Properties predicted by machine learning for materials that may not exist (not first-principles results).

We ran ML-r2SCAN+rVV10 on Na$_{2}$CdGeSe$_{4}$ (#29) and found that its shear modulus is 10.2 GPa.
We ran ML-r2SCAN on NbV deposited on a-HfO$_{2}$ (remark: a learned potential made the glass; this method failed a lab check) and found that its WF_eff is 3.72 eV.
We ran an ML model of a dielectric-dependent hybrid + SOC on SrHfO3/KNbO3 on KTaO3(001) (remark: this method failed a lab check) and found that its CBO (KNbO$_{3}$ relative to SrHfO$_{3}$) is -3.05 eV.
We ran ML-HSE06 + SOC on Al0.375Ga0.625As/GaAs0.8125P0.1875 on GaAs0.75P0.25(001) (remark: this method failed a lab check) and found that its VBO (Al$_{0.375}$Ga$_{0.625}$As relative to GaAs$_{0.8125}$P$_{0.1875}$) is -0.11 eV.
When Na$_{3}$In$_{3}$As$_{8}$Se$_{6}$O$_{12}$ (#166) (at 300 K) is calculated with ML-r2SCAN, the κ$_{lat}$ without phonon-isotope scattering is 1.25 W/m-K.
We ran ML-r2SCAN, quasi-harmonic to first order on AlSb (aluminum antimonide) and found that its mean linear thermal expansion coefficient at 300 K from r2SCAN is 4.7 10⁻⁶/K.
When a vacancy on the gold sublattice in AgAuSeS (#9) is calculated with ML-r2SCAN+rVV10 with HSE06 band edges (remark: further charges may be stable), the charge-state transition level (1+/0) referenced to the VBM is 0.27 eV.
We ran ML-r2SCAN on a neutral vacancy on the lead sublattice in Ca$_{4}$Cd$_{3}$Pb (#229) (Pb-rich) and found that its E$_{form}$ is 1.92 eV.